According to ML-r²SCAN, Zn2Ag5Sr in No. 71 has a least unscreened plasma energy over polarisations of 5.27 eV. According to ML-r²SCAN, AlEr in No. 57 has a least unscreened plasma energy over polarisations of 1.86 eV. According to ML-r²SCAN, Rh2NbTe4 in No. 12 has a least unscreened plasma energy over polarisations of 1.97 eV. According to ML-r²SCAN, Sn3Ga2Ca2 in No. 12 has a least unscreened plasma energy over polarisations of 3.14 eV. According to ML-r²SCAN, W2Rh5SiB2 in P4/mbm has a least unscreened plasma energy over polarisations of 2.59 eV. At the ML-r2SCAN+rVV10 level, Ba2PtSbSc in No. 221 shows a least unscreened plasma energy over polarisations of 2.24 eV. According to ML-r²SCAN, PtAcBa2 in No. 62 has a least unscreened plasma energy over polarisations of 1.40 eV. According to ML-r²SCAN, RhIr3Ti4Y2 in No. 71 has a least unscreened plasma energy over polarisations of 2.28 eV. At the ML-r²SCAN level, MgIrAgSn in Pmmm shows a least unscreened plasma energy over polarisations of 5.22 eV. According to ML-r²SCAN, La2PdAl3 in R-3m has a least unscreened plasma energy over polarisations of 3.99 eV. According to ML-r²SCAN, GaAu7Eu2 in No. 115 has a least unscreened plasma energy over polarisations of 3.41 eV. At the ML-r²SCAN level, O2Ir5SnB2 in P4/mbm shows a least unscreened plasma energy over polarisations of 2.18 eV. According to ML-r²SCAN, AlZn2Cu7La2 in No. 10 has a least unscreened plasma energy over polarisations of 3.80 eV. According to ML-r²SCAN, Rh3Pd2AlTi3Ta3 in No. 115 has a least unscreened plasma energy over polarisations of 2.82 eV. According to ML-r²SCAN, Rh9MoFe2 in No. 123 has a least unscreened plasma energy over polarisations of 4.03 eV. According to ML-r²SCAN, Sn2PdY2 in No. 12 has a least unscreened plasma energy over polarisations of 2.27 eV.